Values estimated by a neural network (not calculations).

Q: What does ML-r2SCAN+rVV10 give for Y2Tl8Te3Se8 (Cc)?
A: The mean lattice thermal conductivity with one isotope of each element at 300 K by the Boltzmann equation in r2SCAN is 0.33 W/(m K).

Task: estimate the ML-r2SCAN result for the (10-10) surface of La3CoInSe7 (P63) (from the bulk band edges).
Answer: ionization energy 5.46 eV